Surrogate-model predictions for real and hypothetical materials (not simulated directly):

ML-HSEsol run on MgCdO₂ in R3̄m finished: εs = 14
ML-r²SCAN and r²SCAN+rVV10 run on RbLaHgTe₃ in Amm2 finished: εs = 13
ML-r²SCAN+U and HSE06 run on AlFe₂Mo₃O₁₂ in R32 finished: εs = 14
ML-DFT (r2SCAN) run on BeSnAs₂ in Pna2₁ finished: εs = 13
ML-r²SCAN and PBEsol+U run on BaFePF in P4/nmm finished: εs = 22
ML-DFT (r2SCAN) run on BeGa₂O₄ in I4̄2d finished: εs = 8
ML-DFT (r2SCAN) run on Fr8YSc3F20 in C2/c finished: εs = 9
ML-HSEsol run on BeIn₃As₃Se in Pmn2₁ finished: εs = 12
ML-DFT (r2SCAN) run on La₂Se₄O₁₁ in C2/c finished: εs = 12
ML-r²SCAN+U and HSE06 run on MgNiCo2O6 in P-1 finished: εs = 11
ML-r²SCAN and HSE06 run on La2Mg3Nb6IrO17 in P21/c finished: εs = 20
ML-DFT (r2SCAN) run on InAl₄N₅ in Cmc2₁ finished: εs = 9